At the ML-r²SCAN+U level, NSeGeO₆ (P4₂nm) (calculated at 300 K) shows an isochoric heat capacity of 2.71 MJ/(m³ K). According to ML-DFT-r2SCAN, Sr₂Lu₂O₅ (P2/c) (calculated at 300 K) has an isochoric heat capacity of 2.27 MJ/(m³ K).